Rough figures, taken from calculations and perturbed at random

Crystal  Symmetry  Case  Method  Remark  Result
rutile SnO2  -  Al_Sn-Zn_Sn pair  approximate HSE06  -  thermodynamic -2/-3 level above the valence band 2.31 eV
SiGe, ordered as zinc blende (the real alloy is random)  -  first-neighbour pair formed by P on the Si sublattice and a vacant Si site  approximate HSE06  P_Si–v_Si(+1) can rearrange into a lower defect; P_Si–v_Si can rearrange into a lower defect; at or just beyond a band edge in HSE06  thermodynamic +2/+1 level above the valence band -0.27 eV
rutile GeO2  -  As_Ge-N_O pair  approximate HSE06  As_Ge–N_O(+6) may not be converged; As_Ge–N_O(+4) has rearranged away from the named sites; As_Ge–N_O(+4) may not be converged; the host may rearrange around As_Ge–N_O(+6)  ε(+6/+4) above the valence band maximum -0.11 eV
monoclinic ZrO2  P21/c  first-neighbour pair formed by Ge substituting for Zr and the O vacancy  approximate HSE06  -  (0/-1) level measured from the valence band maximum 4.06 eV